Crystal  Symmetry  System  Theory  Surface energy [J/m²]
Li2CaMg4Al2N6  P-1  (101) surface  ML-r2SCAN meta-GGA  1.21